# Neural-network predictions for real and hypothetical materials (not first-principles results)

Calculations on ZnTiNi2Bi2 (space group I-42d) with ML-r²SCAN yield a DOS-weighted average phonon frequency ω_av of 154 1/cm.
Calculations on antimony on the tellurium site in Zn2Al2Te5 (space group P2_1) with ML-r²SCAN, against HSE06's band edges yield a deepest defect transition level, from the nearer of the VBM and CBM of 0.80 eV.